Machine-learning estimates, not calculations

[estimated HSE06] zinc-blende GaAs, Se on the As sublattice as a nearest neighbour of Si substituting for As: energy gain upon Se_As(+1) + Si_As(-1) → Se_As–Si_As(0) = 0.28 eV
[ML-predicted HSE06] wurtzite GaN [P63mc], 1NN complex of Ag substituting for Ga with one Be atom in place of a host Ga atom: complex binding energy for total charge +1 = 0.72 eV